Estimated by a model fitted to DFT

W5Si3-type V5Si3 (101) on a marcasite-type OsSb2 (010) substrate by ML-r2SCAN+rVV10 (remark: this method failed a lab check: work of separation) → work of separation 2.59 J/m²
cubic Mg3P2 (110) on a cubic CsBr (110) substrate by ML-r2SCAN+rVV10 → work of separation 0.53 J/m²
cubic TiRu (100) on a hexagonal Mg (0001) substrate by ML-r2SCAN+rVV10 → work of separation 3.35 J/m²
tetragonal Ta2B (001) on a bct In (001) substrate by ML-r2SCAN+rVV10 → work of separation 2.63 J/m²